Estimated by a model fitted to DFT

When the Pt_C-Te_C associate in 3C-silicon carbide in #216 is calculated with ML-estimated HSE06, the binding energy of the complex for E_F at the VBM (energy released on pairing) is -1.58 eV.